Estimated by a model fitted to DFT

IGZO (P2/m), In_O-Ga_Zn complex, an ordered alloy
functional: ML-estimated HSE06
pairing energy (positive = bound) for Fermi level at the conduction band minimum: 1.19 eV